Estimates, from a fitted model

For each compound: ML-estimated optical refractive index; ML-estimated energy of formation [eV per atom]; ML-estimated incompressibility [GPa]; ML-estimated Young's modulus E [GPa]
KGaS$_{2}$ 2.03 -1.26 31.5 37
Nd$_{0.3}$Pr$_{0.7}$InO$_{3}$ 2.09 -2.82 160 170
LiIBr2 2.08 -0.91 13.6 14
La$_{3}$ScO$_{6}$ 2.02 -3.83 132 150
Zn$_{0.986}$Te$_{0.604}$O$_{0.151}$Sb$_{0.259}$ 3.16 -0.56 56 63
Ca$_{12}$V$_{9}$O$_{20}$F$_{29}$ 1.68 -3.33 66 80
F$_{2}$ 1.41 -0.22 4.01 9
SrZn(CO$_{3}$)$_{2}$ 1.70 -2.11 86 100
CaCoSiO$_{4}$ 1.75 -2.77 113 130
KH$_{2}$PSe$_{4}$ 2.18 -0.42 14.4 18
CaLaFeO4 2.19 -2.96 137 170
Rb2CS3 (space group P21/c) 1.80 -0.85 14.1 15
RbSrB$_{5}$O$_{9}$ 1.58 -2.77 40.3 64
RbBaFeO3 1.91 -2.19 59 65
Li$_{8}$PdO$_{6}$ (space group R$\bar{3}$, No. 148) 1.98 -1.83 88 150
CaNb2N4 3.37 -1.20 185 270
Sr$_{1.03}$Mn$_{0.84}$Cd$_{0.115}$Fe$_{0.015}$C$_{1.9}$Si$_{0.1}$O$_{6}$ 1.69 -2.19 83 90
Tl$_{3}$AsTe$_{3}$ 3.84 -0.22 18.0 15
TmInO3 1.96 -2.95 168 180
Eu1.99Ge0.01O3 2.06 -3.45 136 150
LiLu$_{0.98}$Ho$_{0.02}$F$_{4}$ 1.47 -4.02 87 90
RbHo(MoO4)2 1.86 -2.52 49.2 58
Gd8CrTe13F 3.63 -1.58 56 70
Na$_{3}$LaGdScSe$_{6}$ 2.54 -1.85 42.6 62
SrCa2AlAsO3 2.33 -2.76 81 130
Na$_{2}$Ca(SiO$_{3}$)$_{2}$ 1.56 -3.00 71 100
Mn$_{7}$W$_{2}$SO$_{16}$ 1.96 -2.05 104 100
Fe0.7Mg0.2Mn0.1O1.9V0.1H2 1.81 -1.39 71 90
Ca$_{3}$Al$_{2}$Ag$_{12}$O$_{12}$ 2.30 -1.37 92 69
ZnF$_{3}$ 1.64 -2.06 33.8 62
Ca$_{7}$Ti$_{3}$O$_{12}$F$_{2}$ (space group Pnma, No. 62) 1.92 -3.49 109 140
VGeMoC18F20 1.59 -1.24 11.4 17